Within ML-r2SCAN, Na3LiPt2O6 (C2/m) is found to have an estimated energy gap of 2.25 eV.